Estimates from a network trained on simulations for real and hypothetical materials:

orthorhombic SnAg2Te3 in Cmc2_1, #36
functional: ML-r2SCAN+rVV10 and r2SCAN
stiffness coefficient c11: 58 GPa